Properties predicted by machine learning for possibly hypothetical materials (not first-principles results).

crystal & symmetry & method & n (E ∥ c, λ = 589 nm) \\
\hline
trigonal Cs$_2$PbF$_6$ & No. 164 & ML-r2SCAN shifted to the HSE06 gap & 1.6 \\
CsNiAuF6 & P-31c & ML-r2SCAN+U shifted to the HSE06 gap & 1.6 \\
orthorhombic Na$_3$VSe$_4$ & No. 62 & ML-r2SCAN+rVV10 shifted to the HSE06 gap & 3.1 \\
K2ZrPo3O12 & R-3m & ML-r2SCAN shifted to the HSE06 gap & 2.2 \\